Estimated by a model fitted to DFT

{"compound": "2H-MoS2", "space_group": "P63/mmc, no. 194", "system": "Sr(Mo)-V(S) complex", "method": "ML-estimated HSE06", "binding energy (positive if they attract) (Fermi level at the conduction band's bottom) [eV]": 0.24}